# Learned estimates of DFT results for possibly hypothetical materials (not calculations)

crystal; space group; case; method; remark; result
Al3SiCN3; Cmc21, orthorhombic; interstitial Co atom; an ML model of the study of a defect (r²SCAN, against HSE06's band edges); further charges may be stable; defect's formation energy in mid-gap, under the growth that favours it 5.33 eV
AlVSe4; Cmcm; interstitial Al, in the growth that favours it most; ML-r²SCAN with HSE06 band edges; further charges may be stable; formation energy with Fermi level in mid gap 1.16 eV
Ca2HfO4; Pbam, orthorhombic; Dy substitutional on Hf; an ML model of the study of a defect (r²SCAN, against HSE06's band edges); further charges may be stable; defect's formation energy in mid-gap, under the growth that favours it -0.20 eV
La6MoO12; R-3; interstitial Mo, in the growth that favours it most; ML-r²SCAN with HSE06 band edges; further charges may be stable; formation energy with Fermi level in mid gap -1.11 eV
InGaO3; P63/mmc, hexagonal; F substitutional on O, in the growth that favours it most; ML-r²SCAN with HSE06 band edges; further charges may be stable; formation energy with Fermi level in mid gap -1.29 eV
ordered Mg0.4Hg0.2Zn0.4S; C2, monoclinic; As substitutional on S; an ML model of the study of a defect (r²SCAN+rVV10, against HSE06's band edges, with one trapped carrier's self-interaction removed); further charges may be stable; defect's formation energy in mid-gap, under the growth that favours it 1.88 eV
Sb2(SO4)3; P21/c, monoclinic; antisite Sb on the S sublattice; an ML model of the study of a defect (r²SCAN, against HSE06's band edges); further charges may be stable; defect's formation energy in mid-gap, under the growth that favours it 1.44 eV
Y2ScN3; P-3m1; interstitial H; an ML model of the study of a defect (r²SCAN, against HSE06's band edges); further charges may be stable; defect's formation energy in mid-gap, under the growth that favours it 0.45 eV
SrBi2Ta2O9; Cmc21, orthorhombic; Pb substitutional on Bi; an ML model of the study of a defect (r²SCAN, against HSE06's band edges); further charges may be stable; defect's formation energy in mid-gap, under the growth that favours it 0.34 eV
MgTe; P42/mnm; Al on Mg's site, in the growth that favours it most; ML-r²SCAN with HSE06 band edges; further charges may be stable; formation energy with Fermi level in mid gap 0.22 eV
CdGa4P4S; R3m, rhombohedral; As substitutional on S, in the growth that favours it most; ML-r²SCAN with HSE06 band edges; further charges may be stable; formation energy with Fermi level in mid gap 0.34 eV
Al2GeSe; I-42d; Si on Al's site, in the growth that favours it most; ML-r²SCAN with HSE06 band edges; further charges may be stable; formation energy with Fermi level in mid gap 1.25 eV
LaMg3Bi3; R-3, rhombohedral; Ce substitutional on La, in the growth that favours it most; ML-r²SCAN+rVV10 with HSE06 band edges; further charges may be stable; formation energy with Fermi level in mid gap 0.12 eV
ordered Hg0.5Cd0.5Te; Pmn21, orthorhombic; vanadium substitutional on Cd, in the growth that favours it most; ML-r²SCAN+rVV10 with HSE06 band edges; further charges may be stable; formation energy with Fermi level in mid gap 0.95 eV
AgZn3GaS5; P1, triclinic; Al substitutional on Ag, in the growth that favours it most; ML-r²SCAN with HSE06 band edges; further charges may be stable; formation energy with Fermi level in mid gap 1.02 eV
Na4GeO4; P-1, triclinic; Mg substitutional on Na, in the growth that favours it most; ML-r²SCAN with HSE06 band edges; further charges may be stable; formation energy with Fermi level in mid gap -0.31 eV
BaMg2O3; Immm; interstitial O, in the growth that favours it most; ML-r²SCAN with HSE06 band edges; further charges may be stable; formation energy with Fermi level in mid gap 1.90 eV
PbTi3O7; I-4m2, tetragonal; vacancy on the Pb sublattice, in the growth that favours it most; ML-r²SCAN with HSE06 band edges; further charges may be stable; formation energy with Fermi level in mid gap 0.40 eV
Bi4As2Se3; P-3m1, trigonal; interstitial Sr atom; an ML model of the study of a defect (r²SCAN+rVV10, against HSE06's band edges); further charges may be stable; defect's formation energy in mid-gap, under the growth that favours it 1.32 eV
Nd2Lu4Si3O15; P21/c, monoclinic; Nd self-interstitial, in the growth that favours it most; ML-r²SCAN with HSE06 band edges; further charges may be stable; formation energy with Fermi level in mid gap 2.45 eV
CaBe2Sb2; P-3m1, trigonal; antisite Be on the Sb sublattice, in the growth that favours it most; ML-r²SCAN+rVV10 with HSE06 band edges; further charges may be stable; formation energy with Fermi level in mid gap 2.52 eV
BaAg2SnSeS3; P1, triclinic; Fe substitutional on Se, in the growth that favours it most; ML-r²SCAN+rVV10 with HSE06 band edges; further charges may be stable; formation energy with Fermi level in mid gap 2.23 eV
MgGa4As2S4; I-42d, tetragonal; vacancy on the Mg sublattice, in the growth that favours it most; ML-r²SCAN+rVV10 with HSE06 band edges; further charges may be stable; formation energy with Fermi level in mid gap 1.62 eV
ordered Mg0.5Cd0.5Se; P3m1, trigonal; antisite Mg on the Cd sublattice, in the growth that favours it most; ML-r²SCAN+rVV10 with HSE06 band edges; further charges may be stable; formation energy with Fermi level in mid gap -0.03 eV